Machine-learning estimates, not calculations

When the Au(001)–LaGaO3(120) interface is calculated with ML-estimated r²SCAN+rVV10 (remark: this method failed a lab check: a work of adhesion's change between two substrates), the work of separation is 0.9 J/m².
When an Al(100)/TiO2(101) [I41/amd] junction is calculated with ML-estimated r²SCAN+rVV10 (remark: this method failed a lab check: work of separation), the work of separation is 1 J/m².
We ran ML-estimated r²SCAN+rVV10 on a Mo(110)/TiRu(110) junction and found that its work of separation is 6.1 J/m².
When P63/mmc Be(0001) on Cmcm InVO4(011) is calculated with ML-estimated r²SCAN+rVV10 (remark: this method failed a lab check: work of separation), the work of separation is 1.4 J/m².
We ran ML-estimated r²SCAN+rVV10 on a ThTe(110)/Hf5Te4(110) junction and found that its work of separation is 1.3 J/m².
We ran ML-estimated r²SCAN+rVV10 on a WB(112)/ScSe(100) junction and found that its work of separation is 2.1 J/m².
When Pm-3m ScPt(110) on P4/mcc TaTe4(110) is calculated with ML-estimated r²SCAN+rVV10, the work of separation is 1.4 J/m².
We ran ML-estimated r²SCAN+rVV10 on a Ti5Si3(10-10)/LaS(100) junction and found that its work of separation is 2.3 J/m².
When a NbIr3(100)/CaZrO3(100) junction is calculated with ML-estimated r²SCAN+rVV10 (remark: this method failed a lab check: work of separation), the work of separation is 2.4 J/m².
We ran ML-estimated r²SCAN+rVV10 on Fm-3m PrN(100) on C2/c VS4(010) and found that its work of separation is 0.6 J/m².
When Pm-3m TbMg(110) on P63/mmc Mo2GaC(10-10) is calculated with ML-estimated r²SCAN+rVV10, the work of separation is 2.2 J/m².
We ran ML-estimated r²SCAN+rVV10 on a Cs(100)/cubic La(111) junction and found that its work of separation is 0.4 J/m².
We ran ML-estimated r²SCAN+rVV10 on a SrMg(100)/BaSnO3(100) junction (remark: this method failed a lab check: work of separation) and found that its work of separation is 3.3 J/m².
When a PaN(100)/SrPd5(10-10) junction is calculated with ML-estimated r²SCAN+rVV10, the work of separation is 4.1 J/m².
When Fm-3m HoTe(100) on Fm-3m YSb(100) is calculated with ML-estimated r²SCAN+rVV10, the work of separation is 1.2 J/m².
When a Cr2AlC(0001)/NiGe(011) junction is calculated with ML-estimated r²SCAN+rVV10, the work of separation is 3.6 J/m².
When a ScSi(010)/PtSe2(0001) junction is calculated with ML-estimated r²SCAN+rVV10, the work of separation is 1.3 J/m².
We ran ML-estimated r²SCAN+rVV10 on Fm-3m Ag(100) on P63/mmc SrCuAs(0001) (remark: this method failed a lab check: work of separation) and found that its work of separation is 0.9 J/m².
When a Ni3C(10-14)/SrHg(100) junction is calculated with ML-estimated r²SCAN+rVV10, the work of separation is 2.8 J/m².
When a RuIn3(001)/K2PtS2(001) junction is calculated with ML-estimated r²SCAN+rVV10, the work of separation is 0.8 J/m².
When P6/mmm SrAg5(10-10) on Fm-3m HoS(100) is calculated with ML-estimated r²SCAN+rVV10, the work of separation is 1.3 J/m².
When a V(110)/ZrGe(010) junction is calculated with ML-estimated r²SCAN+rVV10, the work of separation is 3.8 J/m².
When P3221 CaIr2P2(0001) on P63/mmc WSe2(0001) is calculated with ML-estimated r²SCAN+rVV10, the work of separation is 0.6 J/m².
When Pm-3m LuMg(100) on Cmcm HfSi2(021) is calculated with ML-estimated r²SCAN+rVV10, the work of separation is 3.1 J/m².